Machine-learning estimates, not calculations

* monoclinic HfO2 (space group P2_1/c), interstitial Ni adjacent to a W-on-Hf substitution (Ni_i–W_Hf): ML-predicted DFT-HSE06 pairing energy (W_Hf⁻ + Ni_i⁻ ⇌ (W_Hf-Ni_i)²⁻, > 0 is attractive) 0.92 eV